Estimates for ideal, clean interfaces

- Cu3Au(111)/SrO(110): estimated r2SCAN+rVV10 (remark: this method failed a lab check: a work of adhesion's change between two substrates) work of separation 1.25 J m⁻²
- Bi2TeO6(110)/AgInS2(110): estimated r2SCAN+rVV10 work of separation 1 J m⁻²
- Ni2B(101)/β-W(100): estimated r2SCAN+rVV10 work of separation 5.43 J m⁻²
- SmRh(111)/OsP2(010): estimated r2SCAN+rVV10 (remark: this method failed a lab check: work of separation) work of separation 3.18 J m⁻²
- TiIr3(110)/Lu2WO6(101): estimated r2SCAN+rVV10 (remark: this method failed a lab check: work of separation) work of separation 2.1 J m⁻²
- R-3m PdCoO2(01-12) on R-3 La4Ti3O12(0001): estimated r2SCAN+rVV10 (remark: this method failed a lab check: work of separation) work of separation 0.94 J m⁻²
- LaPt2(111)/Zn(10-10): estimated r2SCAN+rVV10 work of separation 2.48 J m⁻²
- TiGa3(001)/LaCu2(10-11): estimated r2SCAN+rVV10 work of separation 2.42 J m⁻²
- TaRu(101)/hexagonal La(0001): estimated r2SCAN+rVV10 work of separation 2.94 J m⁻²
- Pd(111)/HfB2(11-20): estimated r2SCAN+rVV10 work of separation 4.82 J m⁻²
- R-3c NdAlO3(01-12) on Cmc21 Bi2SiO5(100): estimated r2SCAN+rVV10 work of separation 2.07 J m⁻²
- NiS(11-20)/cubic CdS(100): estimated r2SCAN+rVV10 (remark: this method failed a lab check: work of separation) work of separation 0.49 J m⁻²
- Ba3SnO(100)/WSi2(110): estimated r2SCAN+rVV10 work of separation 1.8 J m⁻²
- ThN(100)/RuTe2(110): estimated r2SCAN+rVV10 (remark: this method failed a lab check: work of separation) work of separation 1.87 J m⁻²
- NdZn(100)/LaN(100): estimated r2SCAN+rVV10 (remark: this method failed a lab check: work of separation) work of separation 2.17 J m⁻²
- R-3m CdCN2(01-12) on Fm-3m NaBr(110): estimated r2SCAN+rVV10 work of separation 0.4 J m⁻²
- BaSnO3(110)/Cs2SnCl6(110): estimated r2SCAN+rVV10 work of separation 0.33 J m⁻²
- Fd-3m NdPt2(110) on Pm-3m K3OI(110): estimated r2SCAN+rVV10 (remark: this method failed a lab check: work of separation) work of separation 1.22 J m⁻²
- Ca3WO6(001)/AgAlS2(101): estimated r2SCAN+rVV10 work of separation 1.27 J m⁻²
- Pt2Si(112)/In(110): estimated r2SCAN+rVV10 work of separation 2.32 J m⁻²
- Rb2PtS2(001)/Rh2O3(010): estimated r2SCAN+rVV10 work of separation 0.74 J m⁻²
- Cd(10-10)/CoSi2(110): estimated r2SCAN+rVV10 work of separation 1.79 J m⁻²
- Nb5N6(10-10)/Pt(100): estimated r2SCAN+rVV10 work of separation 4.53 J m⁻²
- Ta2Ni(101)/hexagonal GaN(10-10): estimated r2SCAN+rVV10 (remark: this method failed a lab check: work of separation) work of separation 3.13 J m⁻²
- Co2MnSn(111)/KNdS2(0001): estimated r2SCAN+rVV10 (remark: this method failed a lab check: work of separation) work of separation 0.56 J m⁻²
- RbBr(100)/SnO2(100): estimated r2SCAN+rVV10 work of separation 0.35 J m⁻²
- Pm-3m MgPd(110) on Fd-3m SrPd2(110): estimated r2SCAN+rVV10 work of separation 2.29 J m⁻²
- P-62m TaN(10-10) on Pna21 MgSiN2(010): estimated r2SCAN+rVV10 (remark: this method failed a lab check: work of separation) work of separation 2.93 J m⁻²
- Ti2GaN(0001)/Ga2Te5(121): estimated r2SCAN+rVV10 (remark: this method failed a lab check: work of separation) work of separation 3.42 J m⁻²
- Co2MnSi(111)/Pt(100): estimated r2SCAN+rVV10 work of separation 4.99 J m⁻²
- Bi2Ru2O7(111)/Sb2Te3(0001): estimated r2SCAN+rVV10 (remark: this method failed a lab check: work of separation) work of separation 0.63 J m⁻²
- TiSi2(010) [Cmcm]/HoTl(100): estimated r2SCAN+rVV10 work of separation 3.15 J m⁻²